Rough figures, taken from calculations and perturbed at random

{"compound": "Si3N4", "space_group": "P63/m", "system": "+2 state of Ge_i, β-phase", "method": "approximate HSE06", "migration barrier (along [0 0 1]) [eV]": 0.48}
{"compound": "bixbyite In2O3", "system": "Ga_In-Si_In complex", "method": "approximate HSE06", "binding energy (positive if they attract) (between neutral defects) [eV]": 0.3}
{"compound": "zinc-blende GaAs", "space_group": "F-43m", "system": "Zn on Ga's site next to a vacancy of Ga", "method": "approximate HSE06", "remark": "Zn_Ga–v_Ga(0) can rearrange into a lower defect; the host may rearrange around Zn_Ga–v_Ga(0); Zn_Ga–v_Ga can rearrange into a lower defect; v_Ga can rearrange into a lower defect", "binding energy (positive if they attract) (between neutral defects) [eV]": 0.16}
{"compound": "orthorhombic Si2N2O", "system": "P in place of one Si atom beside a C_N substitution", "method": "approximate HSE06", "energy lowering upon pairing, C_N(-1) + P_Si(+1) → C_N–P_Si(0) [eV]": 1.51}